ML estimates for materials that may not exist (not simulated directly)

formula	space group	functional	elastic constant (C11) [GPa]
LaTi$_{2}$Ir$_{2}$	No. 139	ML-r²SCAN	183
Li2B2Se7	Pna21	ML-r²SCAN	56
Sr$_{2}$Mn$_{2}$Al$_{11}$P$_{2}$W	No. 38	ML-r²SCAN	160
B2 YAl	-	ML-r²SCAN	83
Ba$_{2}$Pd$_{6}$BP	No. 166	ML-r²SCAN	137
Zr2MoO7	P21/c	ML-r²SCAN+rVV10	183
La2MnS5	P21/c	ML-r²SCAN	101
Zr$_{3}$NiAu$_{2}$Zn$_{3}$	No. 189	ML-r²SCAN	200
Y$_{6}$PtTe$_{5}$	No. 12	ML-r²SCAN+rVV10	100
BaGa2GeO6	C2/c	ML-r²SCAN	89
La$_{3}$BaAg$_{2}$	No. 123	ML-r²SCAN	47
Cs$_{3}$KRu$_{2}$O$_{8}$	No. 164	ML-r²SCAN	44
Nb$_{6}$VTc$_{6}$NO$_{2}$	No. 148	ML-r²SCAN	430
RhI3	C2/m	ML-r²SCAN+rVV10	49
La$_{2}$GaZn	No. 38	ML-r²SCAN	73
Ca$_{3}$ScGa$_{9}$Rh$_{4}$	No. 1	ML-r²SCAN	129
Zr$_{6}$AlNi	No. 139	ML-r²SCAN	141
C$_{11}$H$_{12}$N$_{6}$O$_{3}$	No. 9	ML-r²SCAN+rVV10	23
SrYIrSc$_{2}$	No. 12	ML-r²SCAN	64
MgMnAuZn	No. 38	ML-r²SCAN	129
Zr4N5	I4/m	ML-r²SCAN	406
ScFe$_{2}$SiP	No. 107	ML-r²SCAN	249
TiVTe$_{4}$	No. 12	ML-r²SCAN+rVV10	49
Ca6Cu5PS7	P63/mmc	ML-r²SCAN	140
CaRh$_{3}$Zn$_{2}$	No. 123	ML-r²SCAN	190
Ba2Sc5Ni5Ge2B4	R3m	ML-r²SCAN	184
trisodium antimonate (Na$_{3}$SbO$_{4}$)	No. 13	ML-r²SCAN	151
La$_{6}$Co$_{2}$Te$_{3}$S	No. 25	ML-r²SCAN+rVV10	96
Rh$_{9}$RuGa$_{2}$	No. 123	ML-r²SCAN	370
Y6Bi2TeN3	C2/m	ML-r²SCAN+rVV10	149
LaZr$_{2}$V$_{6}$InPt$_{2}$	No. 166	ML-r²SCAN	219
Cs$_{5}$N$_{2}$I$_{4}$	No. 10	ML-r²SCAN	20